Estimated by a model fitted to DFT

Within estimated HSE06, substitutional Ca on the Ga sublattice next to a Si_Ga substitution in β-Ga2O3 (remark: shallow levels aren't counted) is found to have a charge transition level (+1/0) below the conduction band minimum of 3.65 eV.
Mobile interstitial La [+3] in zinc-blende AlAs was studied in ML-r2SCAN, where its long-range migration barrier equals 1.47 eV.
The Cl_N-Ge_Al pair in wurtzite AlN was studied in ML-HSE06, where its neutral binding energy equals 2.43 eV.
Interstitial Si diffusion in Al2O3 in C2/m (θ-phase, charge +2) was studied in ML-predicted r2SCAN, where its hopping barrier for long-range diffusion equals 1 eV.
The Hf monovacancy paired with the Fe interstitial at nearest-neighbour distance in HfO2 in Pca21 was studied in estimated HSE06 (remark: shallow levels aren't counted), where its -3/-4 thermodynamic level (from VBM) equals 4.94 eV.
Within ML-HSE06, a nearest-neighbor pair of W replacing a Zn atom and Ag in place of one In atom in InGaZnO4 in P2/m (an ordered alloy) (remark: shallow levels aren't counted) is found to have a thermodynamic charge transition level (+1/0) from the valence band of 2.64 eV.
A nearest-neighbor pair of substitutional Sb on the C sublattice and an Ag atom occupying a Si site in 4H-SiC was studied in ML-predicted HSE06, where its binding energy associated with Ag_Si(-1) + Sb_C(+1) → Ag_Si–Sb_C(0) equals 1.59 eV.
A complex of yttrium replacing a lanthanum atom and an extra, interstitial chlorine atom in A-type La2O3 was studied in ML-estimated HSE06, where its equilibrium binding energy at mid-gap equals 0.31 eV.
Within ML-HSE06, the nearest-neighbour pair of a single Ti atom replacing Ga and an extra H atom between lattice sites in cubic GaSb is found to have a binding energy (positive if they attract) (Ti_Ga(+1) + H_i(+1) → Ti_Ga–H_i(+2)) of -0.12 eV.
Within ML-predicted HSE06, the C_Zr-Si_Hf complex in HfZrO4 in Pc (an ordered alloy) (remark: shallow levels aren't counted) is found to have a transition level above valence band (0/-2) of 4.37 eV.
Within ML-predicted r2SCAN, N migration by the vacancy mechanism in In2O3 in Ia-3 (bixbyite, on O's site, paired with a vacancy of O, charge -1) is found to have a migration barrier of 2.38 eV.
Within estimated HSE06, the +2 state of Ni_int in GaP (zinc-blende) is found to have a migration energy of 1.02 eV.
Within estimated HSE06, a Be_Mg substitution next to a tellurium atom occupying an oxygen site in B1 MgO is found to have a complex binding energy for total charge +4 of 2.34 eV.
Within ML-r2SCAN, interstitially diffusing Sb carrying total charge +1 in WS2 in P63/mmc (bulk 2H) is found to have a hopping barrier for long-range diffusion of 1.12 eV.
Within ML-estimated HSE06 hybrid DFT, a Be dopant on a Ga site complexed with an interstitial vanadium atom in hexagonal GaN (remark: shallow levels aren't counted) is found to have a trap level E_t − E_v (0/1+) of 2.61 eV.
The nearest-neighbour pair of one Cu atom in an interstitial position and the Be_Zn substitutional defect in zinc-blende ZnTe was studied in estimated HSE06, where its binding energy (Fermi level at mid-gap) equals 0.18 eV.
Within surrogate HSE06, substitutional Ga on the Mo site paired with Si occupying one Mo site at nearest-neighbour distance in bulk 2H-MoS2 (remark: shallow levels aren't counted) is found to have a transition level above valence band (0/-1) of 0.18 eV.
Within estimated HSE06, Sc on Ge's site next to interstitial N in quartz-type GeO2 is found to have a charge-conserving binding energy for Sc_Ge(-1) + N_i(+1) → Sc_Ge–N_i(0) of 1.6 eV.
Te on the Ge site beside Te at a Ge site in diamond-cubic Ge was studied in surrogate HSE06, where its binding energy (attraction positive) for Te_Ge(+2) + Te_Ge(+2) + 2 e⁻ → Te_Ge–Te_Ge(+2) equals -0.13 eV.
Within ML-HSE06, the 1NN complex of one Sr atom in place of a host Ga atom with In at a site normally held by Ga in zinc-blende GaAs is found to have a neutral complex dissociation energy of 0.02 eV.
Within ML-predicted HSE06, N on Si's site next to interstitial K in silicon (remark: shallow levels aren't counted) is found to have a transition level above valence band (+1/0) of 0.14 eV.
Within ML-predicted HSE06, a nearest-neighbor pair of substitutional K on the B sublattice and a Be atom occupying a B site in c-BN (remark: shallow levels aren't counted) is found to have an energy of the +2/+1 transition above the valence band top of 0.13 eV.
F on O's site next to P on O's site in HfSiO4 in I41/amd was studied in ML-HSE06, where its binding energy of the complex formed via F_O(+1) + P_O(+1) → F_O–P_O(+2) equals 0.12 eV.
O on C's site next to interstitial Cu in diamond was studied in ML-HSE06, where its pair binding energy at total charge -1 equals 4.29 eV.
Within surrogate r2SCAN, interstitially diffusing S [0] in rhombohedral YOF is found to have a rate-limiting migration barrier of 1.38 eV.
The first-neighbour pair formed by the Lu_Be substitutional defect and La at a site normally held by Be in wurtzite BeO was studied in ML-HSE06, where its equilibrium binding energy at mid-gap equals -0.37 eV.
Within estimated HSE06, W in place of one In atom next to a Li atom at an interstitial site in zinc-blende InP (remark: shallow levels aren't counted) is found to have a thermodynamic +1/0 level above the valence band of 1.25 eV.
Within ML-HSE06, a nearest-neighbor pair of Nb on the La site and a Be_Al substitution in rhombohedral LaAlO3 in R-3c (remark: shallow levels aren't counted) is found to have a 0/-1 level, VBM-referenced of 4.14 eV.
A nearest-neighbor pair of a beryllium interstitial and substitutional phosphorus on the oxygen sublattice in rutile TiO2 was studied in ML-HSE06 (remark: shallow levels aren't counted), where its transition level below conduction band (+8/+7) equals 2.73 eV.
Within surrogate HSE06, a Li_i interstitial next to an extra, interstitial Zn atom in wurtzite ZnO in P63mc is found to have a binding energy for Li_i(+1) + Zn_i(+2) + 2 e⁻ → Li_i–Zn_i(+1) of -0.32 eV.
Substitutional Nb on the Zn sublattice diffusing with a Zn vacancy [-1] in ZnSe in F-43m (zinc-blende) was studied in ML-estimated r2SCAN, where its migration barrier equals 1.72 eV.
Fe on Zr's site next to P on O's site in monoclinic ZrO2 was studied in ML-HSE06 (remark: shallow levels aren't counted), where its +3/+2 charge-state transition energy above the VBM equals 2.59 eV.